| crystal | space group | functional | result |
|---|---|---|---|
| H9C10ClO2 | R3m | ML-r2SCAN+U and HSE06 | electronic permittivity 2.78 |
| Ba7Sr2Zn4Hf4O21 | Cm | ML-DFT-r2SCAN | electronic permittivity by r2SCAN 4.07 |
| Ba4Y2TaCr3O16 | P-1 | ML-r2SCAN+U and HSE06 | electronic permittivity 5.15 |
| K2BaNb2O6F2 | Ima2 | ML-DFT-r2SCAN | electronic permittivity by r2SCAN 3.73 |
| CaRb2O2 | I41/amd | ML-DFT-HSE06 | electronic permittivity 2.85 |
| YMnO2(BO3) | Pmmn | ML-r2SCAN+U and HSE06 | electronic permittivity 4.58 |
| Zn(NH2)F | P212121 | ML-r2SCAN and r2SCAN+rVV10 | electronic permittivity 2.48 |
| W3Se2S4 | P-1 | ML-r2SCAN and r2SCAN+rVV10 | electronic permittivity 10.8 |